Surrogate-model predictions for known or invented materials (not calculations)

trigonal NpScYO6 (space group P-31c), Y_Sc; ML-r²SCAN with HSE06 band edges (remark: further charges may be stable); charge-state transition level (0/1+) referenced to the VBM 0.64 eV
monoclinic GeO2 (space group P21/c), Si_Ge; ML-HSE06 (remark: further charges may be stable); charge-state transition level (0/1+) referenced to the VBM 0.46 eV
monoclinic CdCu2GeTe2S2 (space group C2), In_Cd; ML-r²SCAN with HSE06 band edges (remark: further charges may be stable); charge-state transition level (0/1+) referenced to the VBM 1.01 eV
trigonal Be4Mg3Te7 (space group P31c), Mg_i; ML-r²SCAN with HSE06 band edges (remark: further charges may be stable); charge-state transition level (0/1+) referenced to the VBM 2.00 eV
monoclinic Bi2AsS2 (space group C2/m), Se_S; ML-DD-RSH-CAM (remark: further charges may be stable); charge-state transition level (0/1+) referenced to the VBM 0.01 eV
orthorhombic Ti2BaO5 (space group Pnma), Nb_Ti; ML-r²SCAN with HSE06 band edges (remark: further charges may be stable); charge-state transition level (0/1+) referenced to the VBM 3.92 eV
cubic Sb3Pt4Au8Cl21 (space group Fm-3m), v_Cl; ML-r²SCAN with HSE06 band edges (remark: further charges may be stable); charge-state transition level (0/1+) referenced to the VBM 0.82 eV
K3P6N11 (space group P4132), N vacancy; ML-DD-RSH-CAM (remark: further charges may be stable); charge-state transition level (0/1+) referenced to the VBM 3.46 eV
K3OsNb2O9 (space group P63/mmc), Cr on Nb's site; ML-DD-RSH-CAM (remark: further charges may be stable); charge-state transition level (0/1+) referenced to the VBM 0.34 eV
Sr4Bi2S (space group Pmn21), Bi on Sr's site; ML-DD-RSH-CAM (remark: further charges may be stable); charge-state transition level (0/1+) referenced to the VBM 0.57 eV
triclinic SnTiCa2Si2O10 (space group P-1), Al_Si; ML-HSE06 (remark: further charges may be stable); charge-state transition level (0/1+) referenced to the VBM 0.66 eV
cubic ordered Al0.75In0.25Sb0.125P0.875 (space group F-43m), v_P; ML-DD-RSH-CAM (remark: further charges may be stable); charge-state transition level (0/1+) referenced to the VBM 1.23 eV
tetragonal ordered CdTe0.5Se0.3S0.2 (space group P42/nmc), Te_Cd; ML-DD-RSH-CAM (remark: further charges may be stable); charge-state transition level (0/1+) referenced to the VBM 0.58 eV
tetragonal ThNI (space group P4/nmm), S_N; ML-r²SCAN+rVV10 with HSE06 band edges (remark: further charges may be stable); charge-state transition level (0/1+) referenced to the VBM 3.63 eV
chalcopyrite CdSiP2, v_P; ML-r²SCAN with HSE06 band edges (remark: further charges may be stable); charge-state transition level (0/1+) referenced to the VBM 0.84 eV
orthorhombic Nb2BaO4 (space group Pbcm), Ba_i; ML-HSE06 (remark: further charges may be stable); charge-state transition level (0/1+) referenced to the VBM 1.30 eV
tetragonal ordered Hg0.5Cd0.25Zn0.25S (space group I-42m), Er_Zn; ML-HSE06 (remark: further charges may be stable; 4f levels left out); charge-state transition level (0/1+) referenced to the VBM 1.36 eV
trigonal Ca2SrSe3 (space group P-3m1), Ho_Sr; ML-r²SCAN+rVV10 with HSE06 band edges (remark: further charges may be stable; 4f levels left out); charge-state transition level (0/1+) referenced to the VBM 2.92 eV
monoclinic Eu2Nd4O9 (space group P21/c), v_O; ML-HSE06 (remark: further charges may be stable; 4f levels left out); charge-state transition level (0/1+) referenced to the VBM 3.24 eV
orthorhombic Rb2Te3 (space group Pnma), Br_Te; ML-r²SCAN+rVV10 with HSE06 band edges (remark: further charges may be stable); charge-state transition level (0/1+) referenced to the VBM 0.54 eV
orthorhombic Ta2RaO6 (space group Pbam), Ra_i; ML-DD-RSH-CAM (remark: further charges may be stable); charge-state transition level (0/1+) referenced to the VBM 5.32 eV
foordite Nb2SnO6, F_O; ML-r²SCAN with HSE06 band edges (remark: further charges may be stable); charge-state transition level (0/1+) referenced to the VBM 2.08 eV
fluorite-type CoF2, Co_i; ML-DD-RSH-CAM (remark: further charges may be stable); charge-state transition level (0/1+) referenced to the VBM 6.37 eV
orthorhombic BaO2 (space group Pnma), O_i; ML-r²SCAN with HSE06 band edges (remark: further charges may be stable); charge-state transition level (0/1+) referenced to the VBM 0.59 eV